ML-r2SCAN predicts that orthorhombic Sc₃PtC₄ (space group Immm) has a formation energy per atom of -0.64 eV atom⁻¹.
ML-r2SCAN predicts that orthorhombic K₂GdReRhF₁₃ (space group P2₁2₁2) has a formation energy per atom of -2.93 eV atom⁻¹.
ML-PBEsol predicts that rhombohedral Y₃Ni₂Al₇ (space group R3̄m) has a formation energy per atom of -0.59 eV atom⁻¹.
ML-HSE06+D3 predicts that hexagonal BaCdB₂P₃H₁₃ (space group P6₃/mmc) has a formation energy per atom of -0.26 eV atom⁻¹.
ML-r2SCAN predicts that C13H9BrOS (space group P21) has a formation energy per atom of -0.03 eV atom⁻¹.
ML-r2SCAN gives orthorhombic CoRh₂Pt₅ (space group Fmmm) a formation energy per atom of -0.06 eV atom⁻¹.
ML-r2SCAN gives tetragonal SrGaSn₃ (space group I4mm) a formation energy per atom of -0.29 eV atom⁻¹.
ML-r2SCAN predicts that tetragonal Tc₅RuSn (space group P4/mmm) has a formation energy per atom of 0.10 eV atom⁻¹.